| formula | symmetry | functional | remark | predicted direct band gap [eV] |
|---|---|---|---|---|
| MgPb$_{4}$S$_{4}$Se | I4/m, No. 87 | ML-HSE | - | 1.52 |
| Ba3Ti8Nb2N16 | Pnn2 | ML-HSE | - | 2.09 |
| Ca$_{3}$P$_{2}$ (calcium phosphide) | Ia$\bar{3}$, No. 206 | ML-r2SCANh | - | 2.57 |
| HfMo2O8 | P-3m1 | ML-HSE | - | 4.81 |
| F$_{6}$HgInLi | Imma, No. 74 | ML-HSE | - | 4.37 |
| Cl$_{10}$CoPb$_{4}$ | R$\bar{3}$m, No. 166 | ML-r²SCAN | - | 1.67 |
| kesterite-type copper magnesium tin sulfide | - | ML-r²SCAN | - | 0.68 |
| K2TlInBr4 | P2/m | ML-HSE | - | 3.57 |
| Ca$_{3}$MgSe$_{4}$ | Pm$\bar{3}$m, No. 221 | ML-HSE | - | 2.67 |
| MgCr2AuF16 | Pca21 | ML-r2SCAN+U | - | 0.68 |
| Al$_{2}$S$_{3}$Tm | C2/m, No. 12 | ML-HSE06+D3 | 4f levels left out | 2.01 |
| Cs4Rb4SeO4F4 | P-6m2 | ML-r2SCAN+rVV10 | - | 2.42 |
| Al$_{2}$Br$_{8}$Mn | Pna2$_{1}$, No. 33 | ML-HSE | - | 4.96 |
| C$_{20}$H$_{24}$As$_{2}$Br$_{2}$O$_{4}$S$_{4}$ | P$\bar{1}$, No. 2 | ML-r2SCAN+rVV10 | - | 2.60 |
| LiCdNdO3 | Imm2 | ML-HSE | 4f levels left out | 3.61 |
| CaMn$_{5}$O$_{7}$ | P2$_{1}$/c, No. 14 | ML-r2SCAN+U | - | 0.87 |
| H$_{7}$Li$_{3}$Si | C2/m, No. 12 | ML-HSE | - | 4.32 |
| SrV2O6 | Pban | ML-HSE | - | 4.13 |
| MoO$_{7}$Sb$_{2}$ | P2$_{1}$/c, No. 14 | ML-r2SCAN+D4 | - | 1.99 |
| Ge$_{2}$Lu$_{2}$NbO$_{12}$RbSr$_{2}$ | I4$_{1}$/acd, No. 142 | ML-HSE | - | 4.91 |
| BMnO$_{4}$Rh | Pnma, No. 62 | ML-r2SCAN+U | - | 1.45 |
| Ca$_{3}$Cr$_{4}$NbO$_{12}$ | R3, No. 146 | ML-r2SCAN+U | - | 1.00 |
| MgO$_{13}$S$_{4}$ | C2/c, No. 15 | ML-r²SCAN | - | 6.09 |